Calculated results with some random noise added

We ran approximate HSE on H in an interstitial position adjacent to H in an interstitial position in tetragonal zirconium silicate [I4₁/amd] and found that its association energy (Fermi level at the host's own trapped electron's level, positive if bound) is -0.17 eV.
We ran approximate HSE on Ge on Zr's site next to interstitial O in monoclinic ZrO2 [P21/c] and found that its association energy (neutral pair from neutral constituents, positive if bound) is 0.15 eV.